Compound & Space group & Theory & States at Fermi level [per eV per atom] \\
\hline
yttrium gallium antimonide Y5Ga2Sb & I4/mcm, No. 140 & ML-DFT (r2SCAN) & 0.7 \\